Estimated by a model fitted to DFT

hexagonal Hf5Al3N(10-10) on cubic GaN(110) was studied in estimated r2SCAN+rVV10 (remark: this method failed a lab check: work of separation), where its W_sep equals 3.03 J m⁻².
cubic Mo3Ge(100) on cubic LaTe(100) was studied in estimated r2SCAN+rVV10, where its W_sep equals 1.9 J m⁻².
Within estimated r2SCAN+rVV10, Pm-3m PrCd(111) on Pm-3m CuAu3(111) is found to have a W_sep of 2.59 J m⁻².
orthorhombic SrSn(001) on orthorhombic RbO(001) was studied in estimated r2SCAN+rVV10 (remark: this method failed a lab check: work of separation), where its W_sep equals 0.27 J m⁻².
Pnna SnWO4(010) on I-42d CuAlS2(110) was studied in estimated r2SCAN+rVV10, where its W_sep equals 0.46 J m⁻².
cubic YB12(100) on cubic ScSe(100) was studied in estimated r2SCAN+rVV10, where its W_sep equals 2.11 J m⁻².
Within estimated r2SCAN+rVV10, Pnma Cr3C2(101) on Pm-3m FeCo(110) is found to have a W_sep of 4.71 J m⁻².
Within estimated r2SCAN+rVV10, the Ce(111)–LaAlO3(10−14) interface (remark: this method failed a lab check: a work of adhesion's change between two substrates) is found to have a W_sep of 1.94 J m⁻².
Within estimated r2SCAN+rVV10, R-3m NaHoS2(10-14) on Pnma PrScO3(001) is found to have a W_sep of 1.12 J m⁻².
Within estimated r2SCAN+rVV10, rhombohedral As(0001) on cubic ScAs(100) is found to have a W_sep of 0.55 J m⁻².
P4/mmm CoPt(001) on P63/mcm Ta5N6(0001) was studied in estimated r2SCAN+rVV10, where its W_sep equals 2.95 J m⁻².
Within estimated r2SCAN+rVV10, fcc Au(100) on palmierite-type Ba3V2O8(0001) (remark: this method failed a lab check: work of separation) is found to have a W_sep of 0.46 J m⁻².